compound	symmetry	case	theory	formation energy E_f [eV]
Ti2V4C5	C2/m	neutral vanadium vacancy defect (Va_V), under vanadium-rich conditions	ML-DFT (r2SCAN)	4.60
Al5Ag2	C2/m	neutral Ag vacancy, Ag-rich	ML-DFT (r2SCAN)	0.60
Sr3Zr2O7	Fmm2	neutral Zr vacancy, Zr-rich	ML-DFT (r2SCAN)	15.40
Zr8B3N	P63mc	neutral nitrogen vacancy defect (VN), under nitrogen-rich conditions	ML-DFT (r2SCAN)	4.42
Ru2Ge2Bi	P63/mmc	neutral Ge vacancy, Ge-rich	ML-DFT (r2SCAN)	1.43
Ba3CaRhO6	R-3c	neutral Ca vacancy, Ca-rich	ML-DFT (r2SCAN)	6.61
MnCuZnP2	Cm	neutral manganese vacancy defect (VMn), under manganese-rich conditions	ML-DFT (r2SCAN)	1.59
Lu2WO6	P2/c	neutral oxygen vacancy defect (VO), under oxygen-rich conditions	ML-r2SCAN+U	5.72
Y3InPd	Pm-3m	neutral palladium vacancy defect (VPd), under palladium-rich conditions	ML-DFT (r2SCAN)	2.24
Ca6Ga4Te3As4Se	R-3m	neutral tellurium vacancy defect (VTe), under tellurium-rich conditions	ML-DFT (r2SCAN)	3.92
HgGa4Sb4S	R3m	neutral sulfur vacancy defect (VS), under sulfur-rich conditions	ML-r2SCAN+rVV10	2.14
La2Pt4AuGa3	P-4m2	neutral gallium vacancy defect (VGa), under gallium-rich conditions	ML-DFT (r2SCAN)	1.73